A fitted model's guesses for real and hypothetical materials (not simulated directly)

an ML model of the study of adsorption in HSE06 (starting from r2SCAN's structures) gives the (010) surface of iron scandium aluminum silicide Fe5Sc9AlSi5 [Pmn21, #31] an adsorption energy of F by HSE06 of -2.6 eV.